# Estimates from a network trained on simulations for known or invented materials (not first-principles results)

Q: What does ML-r2SCAN meta-GGA give for Ca4Pd2N (space group I4/mmm, No. 139)?
A: The elastic modulus is 69 GPa.

Task: estimate the ML-r2SCAN meta-GGA result for Y10Ga15Ag6Au4 (space group Cmm2, No. 35).
Answer: elastic modulus 125 GPa

Task: estimate the ML-r2SCAN+U result for orthorhombic PrMnO3.
Answer: elastic modulus 188 GPa

Task: estimate the ML-r2SCAN+rVV10 result for NdSi3O (space group P-3m1, No. 164).
Answer: elastic modulus 159 GPa

Q: What does ML-r2SCAN meta-GGA give for Sc3Si5 (space group P-62m, No. 189)?
A: The elastic modulus is 182 GPa.

Task: estimate the ML-r2SCAN meta-GGA result for Hg5P4 (space group I-42m, No. 121).
Answer: elastic modulus 45.7 GPa

Task: estimate the ML-r2SCAN meta-GGA result for TlSbAsO6 (space group P312, No. 149).
Answer: elastic modulus 115 GPa

Task: estimate the ML-r2SCAN meta-GGA result for Fe2Rh6Si (space group Fm-3m, No. 225).
Answer: elastic modulus 252 GPa

Task: estimate the ML-r2SCAN meta-GGA result for LaNiGeN (space group P4/nmm).
Answer: elastic modulus 165 GPa

Task: estimate the ML-r2SCAN meta-GGA result for hafnium germanate (HfGeO4) (space group P2_12_12_1, No. 19).
Answer: elastic modulus 255 GPa

Task: estimate the ML-r2SCAN meta-GGA result for Zr2Ag3Al2 (space group Cmmm, No. 65).
Answer: elastic modulus 117 GPa

Task: estimate the ML-r2SCAN meta-GGA result for Mo2ReOs3Al2 (space group Pn-3m, No. 224).
Answer: elastic modulus 361 GPa

Task: estimate the ML-r2SCAN meta-GGA result for WCu3Zn (space group Cmcm, No. 63).
Answer: elastic modulus 170 GPa

Q: What does ML-r2SCAN meta-GGA give for GeSi2Se6 (space group P-4n2, No. 118)?
A: The elastic modulus is 38.4 GPa.

Task: estimate the ML-r2SCAN meta-GGA result for CaLaPt4Zn2 (space group P-6m2).
Answer: elastic modulus 98 GPa

Q: What does ML-r2SCAN meta-GGA give for Ir5Be3Si2 (space group I4/m, No. 87)?
A: The elastic modulus is 349 GPa.